Machine-learning estimates, not calculations

4H-SiC, single Si atom replacing C and the F-on-Si substitution side by side; ML-predicted HSE06; fixed-charge binding energy (q = 0) 2.73 eV
bulk hexagonal BN, nearest-neighbor pair of Cl at a N site and Be replacing a B atom; surrogate HSE06; binding energy for Be_B(-1) + Cl_N(+2) → Be_B–Cl_N(+1) 3.29 eV
monoclinic HfO2, O self-interstitial adjacent to an interstitial vanadium atom; ML-predicted DFT-HSE06; binding energy (O_i (q = -2) + vanadium_i (q = +2) ⇌ (O_i–vanadium_i) (q = 0), positive means attraction) 1.53 eV
wurtzite AlN (space group P63mc), Ta in place of one Al atom beside substitutional Ga on the N sublattice; ML-estimated HSE06; pair binding energy at total charge +6 -2.35 eV
monoclinic ZrO2 (space group P21/c), P_Zr-V_Zr pair; ML-estimated HSE06; binding energy of the complex formed via P_Zr(+1) + v_Zr(-1) → P_Zr–v_Zr(0) 1.15 eV
rock-salt MgO, Li substituting for Mg beside Cd replacing a Mg atom; estimated HSE06; energy gain upon Cd_Mg(+1) + Li_Mg(-1) → Cd_Mg–Li_Mg(0) 0.58 eV
bixbyite Y2O3, lanthanum in place of one yttrium atom paired with molybdenum in place of one yttrium atom; ML-predicted HSE06; E_B (neutral) 0.2 eV
GaN (gallium nitride), interstitial vanadium complexed with interstitial Be; surrogate DFT-HSE06; binding energy (positive means attraction) for neutral pair from neutral constituents 1.24 eV
hafnon, HfSiO4, single Ti atom replacing Hf with the Zn_Si substitutional defect as its nearest neighbour; surrogate HSE06; binding energy (positive if they attract) (Ti_Hf(0) + Zn_Si(-1) → Ti_Hf–Zn_Si(-1)) 0.48 eV
alpha-Al2O3 (space group R-3c), substitutional lithium on the aluminum sublattice beside a hafnium atom occupying an aluminum site; ML-HSE06; pair binding energy (Hf_Al(+1) + Li_Al(-1) → Hf_Al–Li_Al(0)) 0.96 eV
β-Ga2O3, carbon interstitial beside a Cl_O substitution; estimated HSE06; binding energy (positive if they attract) (Cl_O(+1) + C_i(0) → Cl_O–C_i(+1)) -0.08 eV
HfZrO4 (space group Pc), interstitial Be next to interstitial Li, an ordered alloy; ML-estimated HSE06; pair binding energy at total charge -3 0.51 eV
2H-MoS2 (space group P63/mmc), Ag atom occupying a Mo site paired with O in place of one S atom; surrogate HSE06; fixed-charge binding energy for Ag_Mo(-1) + O_S(0) → Ag_Mo–O_S(-1) 0.54 eV
wurtzite BeO, chromium atom at an interstitial site beside substitutional beryllium on the oxygen sublattice; estimated HSE06; defect-pair binding energy for Be_O(+2) + Cr_i(+2) → Be_O–Cr_i(+4) -0.61 eV
quartz (SiO2) (space group P3221), V_O-H_i complex; estimated HSE06; binding energy (attraction positive) for v_O(0) + H_i(+1) → v_O–H_i(+1) 0.99 eV
rutile GeO2 (space group P42/mnm), Cl_O-Te_O complex; ML-HSE06; binding energy (positive if they attract) (Cl_O(+1) + Te_O(+4) → Cl_O–Te_O(+5)) -0.67 eV
Cu2O (space group Pn-3m), extra Co atom between lattice sites paired with the Na_Cu substitutional defect at nearest-neighbour distance; ML-estimated HSE06; neutral complex dissociation energy 0.23 eV
bixbyite Sc2O3, Ca on Sc's site next to W on Sc's site; estimated HSE06; fixed-charge binding energy for Ca_Sc(-1) + W_Sc(+2) → Ca_Sc–W_Sc(+1) 0.67 eV
ZnTe (space group F-43m), complex of a Ca atom occupying a Zn site and a Re_Zn substitution; estimated HSE06; binding energy for Ca_Zn(0) + Re_Zn(0) → Ca_Zn–Re_Zn(0) 0.11 eV
anatase TiO2, F atom at an interstitial site beside substitutional C on the Ti sublattice; ML-predicted HSE06; pair binding energy at total charge +2 0.88 eV
InGaZnO4 (space group P2/m), interstitial Zn atom in the first coordination shell of In on the Zn sublattice, an ordered alloy; surrogate HSE06; energy released by the reaction In_Zn(+1) + Zn_i(0) → In_Zn–Zn_i(+1) 0.26 eV
fluorite CaF2, V_F defect paired with a single Sr atom replacing Ca at nearest-neighbour distance; ML-HSE06; binding energy (positive if they attract) (between neutral defects) 0.2 eV
bulk 2H-WS2, Ti on W's site next to Ti on W's site; estimated HSE06; binding energy (positive if they attract) (Ti_W(-1) + Ti_W(0) → Ti_W–Ti_W(-1)) 0.24 eV
alpha-SnO (space group P4/nmm), interstitial Cr directly beside one Ga atom in place of a host Sn atom; ML-HSE06; binding energy (positive if they attract) (between neutral defects) 1.23 eV